Machine-learning estimates, not calculations

ML-estimated HSE gives vanadium in an interstitial position neighboring Cu in an interstitial position in diamond cubic Si (Fd-3m, no. 227) a complex binding energy (Fermi level at the valence band maximum, energy cost of separating the pair) of -0.34 eV.

ML-HSE06 predicts that the Si_Zr-Sn_Zr complex in monoclinic ZrO2 has an equilibrium binding energy at the host's own trapped hole's level of 0.16 eV.

ML-estimated HSE06 predicts that the first-neighbour pair formed by N substituting for O and Na on the Al sublattice in rhombohedral LaAlO3 (R-3c) has a complex binding energy for total charge +3 of 2.15 eV.

ML-HSE06 gives the nearest-neighbour pair of one F atom in place of a host Te atom and one Br atom in place of a host Te atom in ZnTe (F-43m) a binding energy at E_F = mid-gap of 0.06 eV.

ML-HSE06 gives the Cu_B-Ga_B complex in zinc-blende BAs a binding energy (positive if they attract) (Cu_B(+1) + Ga_B(0) → Cu_B–Ga_B(+1)) of 0.05 eV.

ML-HSE06 gives a complex of silicon on the hafnium site and an oxygen atom at an interstitial site in HfZrO4 (Pc) (an ordered alloy) a fixed-charge binding energy for Si_Hf(0) + O_i(0) → Si_Hf–O_i(0) of 0.92 eV.

surrogate HSE06 predicts that the nearest-neighbour configuration of one Ge atom in place of a host Si atom and the In-on-Si substitution in 4H-SiC has a binding energy in the neutral charge state of -0.07 eV.

estimated HSE06 predicts that the nearest-neighbour configuration of Ge on the Si sublattice and one Re atom in place of a host Si atom in β-Si3N4 has a complex binding energy for total charge +2 of -0.06 eV.

ML-HSE06 predicts that the In_Ga-Sr_Ga pair in zinc-blende GaP (F-43m) has a binding energy (Fermi level at the valence band's top) of 0.06 eV.

ML-predicted HSE06 gives C occupying one O site directly beside Si at a site normally held by O in cuprite Cu2O a binding energy (positive if they attract) (C_O(0) + Si_O(0) → C_O–Si_O(0)) of 1.13 eV.

ML-HSE06 gives substitutional C on the N site and F at an interstitial site on neighbouring sites in bulk hexagonal BN an energy released by the reaction C_N(-1) + F_i(-1) → C_N–F_i(-2) of -0.87 eV.

estimated HSE06 gives Ag on Hf's site next to Si on Hf's site in monoclinic HfO2 a binding energy (positive if they attract) (Ag_Hf(-3) + Si_Hf(-1) → Ag_Hf–Si_Hf(-4)) of 0.28 eV.

estimated HSE06 predicts that an extra O atom between lattice sites paired with Cu at an interstitial site at nearest-neighbour distance in SiGe, ordered as zinc blende (the real alloy is random) has a binding energy, neutral complex from neutral partners of 0.32 eV.

ML-HSE06 gives a K atom at an interstitial site beside Re substituting for Si in α-quartz SiO2 a binding energy (positive if they attract) (Re_Si(-1) + K_i(-1) → Re_Si–K_i(-2)) of 0.61 eV.

ML-estimated HSE06 gives Cu substituting for Ca paired with Na replacing a Ca atom in CaF2 (Fm-3m) a binding energy (positive if they attract) (Cu_Ca(+1) + Na_Ca(0) → Cu_Ca–Na_Ca(+1)) of 0.69 eV.

surrogate HSE06 gives In in place of one Mo atom next to Ta at a Mo site in 2H-MoS2 (P63/mmc) an energy lowering upon pairing, In_Mo(-1) + Ta_Mo(-1) + h⁺ → In_Mo–Ta_Mo(-1) of -0.13 eV.

estimated HSE06 gives the nearest-neighbour configuration of one As atom in place of a host La atom and one In atom in place of a host La atom in hexagonal La2O3 an energy released by the reaction As_La(-4) + In_La(0) → As_La–In_La(-4) of 0.31 eV.

ML-predicted HSE06 predicts that Sr substituting for Ga in the first coordination shell of one Cl atom in place of a host O atom in β-Ga2O3 (C2/m) has a binding energy (positive if they attract) (Cl_O(+1) + Sr_Ga(0) → Cl_O–Sr_Ga(+1)) of 0.25 eV.

ML-HSE06 gives the 1NN complex of S at a site normally held by N with an extra Be atom between lattice sites in wurtzite GaN a binding energy for S_N(+1) + Be_i(+2) → S_N–Be_i(+3) of -1.13 eV.

ML-HSE06 gives the Be interstitial and a single Ta atom replacing Sn on neighbouring sites in cassiterite (SnO2) a defect-pair binding energy for Ta_Sn(+1) + Be_i(+2) + 2 e⁻ → Ta_Sn–Be_i(+1) of -0.47 eV.

ML-predicted HSE06 predicts that one Sr atom in place of a host Be atom as a nearest neighbour of a single O vacancy in wurtzite BeO has a E_B (neutral) of 2.48 eV.

ML-estimated HSE06 predicts that Cd on Al's site next to interstitial Co in alpha-Al2O3 (R-3c) has a binding energy for E_F pinned at the conduction band's bottom of 0.17 eV.

ML-HSE06 predicts that Fe on the Zn sublattice and Sn substituting for Zn side by side in zinc-blende ZnSe (F-43m) has a binding energy (positive if they attract) (Fermi level at the valence band's top) of -0.13 eV.

surrogate HSE06 predicts that the first-neighbour pair formed by the In monovacancy and the Sr-on-In substitution in zinc-blende InP has a fixed-charge binding energy for Sr_In(+1) + v_In(0) → Sr_In–v_In(+1) of 1.57 eV.